A fitted model's guesses for possibly hypothetical materials (not first-principles results)

BiAlCr2S6 (P21/m) / ML-r2SCAN / elastic constant (C66) 33 GPa
MoNi4P (P4/nmm) / ML-r2SCAN / elastic constant (C66) 106 GPa
Ge4Pd2SeS (I4/mmm) / ML-r2SCAN / elastic constant (C66) 50 GPa
Pd3CaLa2Te6 (C2/m) / ML-r²SCAN+rVV10 / elastic constant (C66) 20 GPa
monoclinic NaScP2Pd7 (P21/c) / ML-r²SCAN+U / elastic constant (C66) 47 GPa
monoclinic CoPdSn6 (C2/m) / ML-r2SCAN / elastic constant (C66) 32 GPa
monoclinic LiYGa6Co5As11 (Pm) / ML-r2SCAN / elastic constant (C66) 58 GPa
tetragonal Y5Zn4Ga (P4/mmm) / ML-r2SCAN / elastic constant (C66) 55 GPa